Machine-learning estimates, not calculations

We ran ML-estimated r2SCAN+rVV10 on orthorhombic ZrSi₂(021) on top of hexagonal Cr₂AlC(0001) and found that its ideal work of separation (W_sep) is 4.4 J/m2.

We ran ML-estimated r2SCAN+rVV10 on orthorhombic CuTe(001) on top of rhombohedral Ba₂NF(101̄4) (remark: this method failed a lab check: work of separation) and found that its ideal work of separation (W_sep) is 0.7 J/m2.

We ran ML-estimated r2SCAN+rVV10 on the diamond-structured C(001)/Pt(111) interface (remark: this method failed its lab check) and found that its separation work is 4.13 J/m2.

When hexagonal Co(0001) on top of hexagonal Ti(101̄0) is calculated with ML-estimated r2SCAN+rVV10, the ideal work of separation (W_sep) is 4.91 J/m2.

When I41/amd Sn(100) on Pm-3m ScPt3(100) is calculated with ML-estimated r2SCAN+rVV10, the ideal work of separation (W_sep) is 3.12 J/m2.

We ran ML-estimated r2SCAN+rVV10 on orthorhombic ScGe₂(021) on top of orthorhombic BaB₂Se₆(001) (remark: this method failed a lab check: work of separation) and found that its ideal work of separation (W_sep) is 0.44 J/m2.

We ran ML-estimated r2SCAN+rVV10 on tetragonal Co₂B(110) on top of cubic HoTe(100) and found that its ideal work of separation (W_sep) is 2.54 J/m2.

We ran ML-estimated r2SCAN+rVV10 on hexagonal LaZn₅(101̄0) on top of tetragonal MnPt(110) and found that its ideal work of separation (W_sep) is 3.15 J/m2.

When Pm-3m LuPd(110) on C2/c Ta2O5(100) is calculated with ML-estimated r2SCAN+rVV10 (remark: this method failed a lab check: work of separation), the ideal work of separation (W_sep) is 2.01 J/m2.

We ran ML-estimated r2SCAN+rVV10 on rhombohedral Ba₂NF(101̄4) on top of cubic Li₂Te(111) and found that its ideal work of separation (W_sep) is 0.71 J/m2.

When cubic Nb₃Te(111) on top of cubic RuAl(111) is calculated with ML-estimated r2SCAN+rVV10, the ideal work of separation (W_sep) is 6.07 J/m2.

When P42/mnm RuO2(100) on P-3m1 Ta2C(0001) is calculated with ML-estimated r2SCAN+rVV10, the ideal work of separation (W_sep) is 5.18 J/m2.

When P4/mmm TaRu(101) on R-3m NaTmS2(10-14) is calculated with ML-estimated r2SCAN+rVV10 (remark: this method failed a lab check: work of separation), the ideal work of separation (W_sep) is 1.8 J/m2.

When tetragonal NbAs(001) on top of monoclinic Ga₂S₃(010) is calculated with ML-estimated r2SCAN+rVV10 (remark: this method failed a lab check: work of separation), the ideal work of separation (W_sep) is 1.86 J/m2.

When cubic NiAl(110) on top of triclinic Nb₂Se₉(001) is calculated with ML-estimated r2SCAN+rVV10 (remark: this method failed a lab check: work of separation), the ideal work of separation (W_sep) is 1.2 J/m2.

We ran ML-estimated r2SCAN+rVV10 on tetragonal MnIr(112) on top of cubic Fe₄N(110) and found that its ideal work of separation (W_sep) is 5.24 J/m2.

We ran ML-estimated r2SCAN+rVV10 on hexagonal Cr₂AlC(101̄0) on top of SnSe(010) [Cmcm] (remark: this method failed a lab check: work of separation) and found that its ideal work of separation (W_sep) is 0.91 J/m2.

We ran ML-estimated r2SCAN+rVV10 on cubic Pd(110) on top of tetragonal Ta₄N₅(001) and found that its ideal work of separation (W_sep) is 2.9 J/m2.

We ran ML-estimated r2SCAN+rVV10 on cubic Pt(111) on top of hexagonal WC(112̄0) and found that its ideal work of separation (W_sep) is 5.27 J/m2.

When orthorhombic AgCd₂GaS₄(100) on top of tetragonal SnO₂(100) is calculated with ML-estimated r2SCAN+rVV10, the ideal work of separation (W_sep) is 0.98 J/m2.

We ran ML-estimated r2SCAN+rVV10 on cubic ScSb(100) on top of cubic KF(100) (remark: this method failed a lab check: work of separation) and found that its ideal work of separation (W_sep) is 0.36 J/m2.

We ran ML-estimated r2SCAN+rVV10 on orthorhombic Y₃TaO₇(100) on top of cubic La₂Zr₂O₇(110) and found that its ideal work of separation (W_sep) is 2.49 J/m2.

When cubic AuZn(100) on top of monoclinic Ta₂O₅(111) is calculated with ML-estimated r2SCAN+rVV10 (remark: this method failed a lab check: work of separation), the ideal work of separation (W_sep) is 1.14 J/m2.

When cubic V(100) on top of hexagonal Ru(101̄0) is calculated with ML-estimated r2SCAN+rVV10, the ideal work of separation (W_sep) is 5.53 J/m2.

We ran ML-estimated r2SCAN+rVV10 on cubic Nb(110) on top of orthorhombic Zr₂Se(010) and found that its ideal work of separation (W_sep) is 3.38 J/m2.

We ran ML-estimated r2SCAN+rVV10 on Cmcm HfSi2(021) on Fd-3m SrPd2(110) and found that its ideal work of separation (W_sep) is 3.08 J/m2.

We ran ML-estimated r2SCAN+rVV10 on Fm-3m ThSe(100) on P63/mmc Zr(0001) and found that its ideal work of separation (W_sep) is 2.06 J/m2.

When cubic ThP(100) on top of orthorhombic Y₃Ge₄(001) is calculated with ML-estimated r2SCAN+rVV10, the ideal work of separation (W_sep) is 1.34 J/m2.

When hexagonal Pd₂Si(101̄0) on top of orthorhombic BaCl₂(100) is calculated with ML-estimated r2SCAN+rVV10 (remark: this method failed a lab check: work of separation), the ideal work of separation (W_sep) is 0.58 J/m2.

When tetragonal Ir₃Si(001) on top of cubic Th(100) is calculated with ML-estimated r2SCAN+rVV10, the ideal work of separation (W_sep) is 4.78 J/m2.

When tetragonal V₅Si₃(101) on top of orthorhombic SrSn(010) is calculated with ML-estimated r2SCAN+rVV10, the ideal work of separation (W_sep) is 1.92 J/m2.

When cubic PaIr₃(110) on top of cubic ThRh₃(100) is calculated with ML-estimated r2SCAN+rVV10, the ideal work of separation (W_sep) is 5.1 J/m2.